| compound | symmetry | case | functional | result |
|---|---|---|---|---|
| film of CaF2(110) on Rb2O(110), lattice match 4 | - | - | ML-r2SCAN+rVV10 with HSE06 band edges | hole barrier from CaF2 into Rb2O -4.95 eV |
| SrMg2O3 | No. 164 | (10-11) slab, from the bulk band edges | ML-HSE06 | IP 4.45 eV |